Estimated by a model fitted to DFT

formula & method & remark & result \\
\hline
orthorhombic Ag3Sn(100) on a rhombohedral SrZrN2(10-14) substrate & estimated r2SCAN+rVV10 & this method failed a lab check: work of separation & work of separation per unit area 0.97 J m⁻² \\
orthorhombic PbCl2(100) on a tetragonal PbClF(001) substrate & estimated r2SCAN+rVV10 & - & work of separation per unit area 0.36 J m⁻² \\
P6/mmm YCo5(10-10) on Fm-3m NbN(100) & estimated r2SCAN+rVV10 & - & work of separation per unit area 3.17 J m⁻² \\
trigonal Ta2C(01-11) on a monoclinic Ga2O3(100) substrate & estimated r2SCAN+rVV10 & this method failed a lab check: work of separation & work of separation per unit area 1.95 J m⁻² \\
P63/m Ti3Se4(11-20) on R-3m Sb2Te3(0001) & estimated r2SCAN+rVV10 & this method failed a lab check: work of separation & work of separation per unit area 0.2 J m⁻² \\
monoclinic Ta6S(001) on a β-BaCu4S3(010) substrate & estimated r2SCAN+rVV10 & this method failed a lab check: work of separation & work of separation per unit area 2.18 J m⁻² \\
Bi2O3(010)–Ta(110) interface & estimated r2SCAN+rVV10 & this method failed a lab check: a work of adhesion's change between two substrates & interface separation energy 2.17 J m⁻² \\
cubic Cu3Au(110) on an α-Ti3AlC2(0001) substrate & estimated r2SCAN+rVV10 & - & work of separation per unit area 3.95 J m⁻² \\
NaCl-type ThP(100) on a tetragonal LaOCl(001) substrate & estimated r2SCAN+rVV10 & this method failed a lab check: work of separation & work of separation per unit area 0.98 J m⁻² \\
Al-terminated Ti3AlC2(0001)–Sn(100) interface & estimated r2SCAN+rVV10 & this method has passed no lab check, and failed one on pairs that react & interface separation energy 1.53 J m⁻² \\
Mo-terminated Mo3Si(001)–Ni(001) interface & estimated r2SCAN+rVV10 & this method has passed no lab check, and failed one on pairs that react & interface separation energy 4.14 J m⁻² \\
body-centered cubic K(111) on a PbFCl-type NdSF(001) substrate & estimated r2SCAN+rVV10 & this method failed a lab check: work of separation & work of separation per unit area 0.71 J m⁻² \\
orthorhombic Mo2C(010) on a D03 LaMg3(111) substrate & estimated r2SCAN+rVV10 & - & work of separation per unit area 3.66 J m⁻² \\
C2/m TaAs2(20-1) on P6/mmm VB2(10-11) & estimated r2SCAN+rVV10 & - & work of separation per unit area 2.17 J m⁻² \\
orthorhombic Mo2C(101) on a hexagonal MgB2(10-10) substrate & estimated r2SCAN+rVV10 & - & work of separation per unit area 5.95 J m⁻² \\
cubic antiperovskite Sr3BiN(110) on a rhombohedral BiAlO3(11-20) substrate & estimated r2SCAN+rVV10 & - & work of separation per unit area 1.65 J m⁻² \\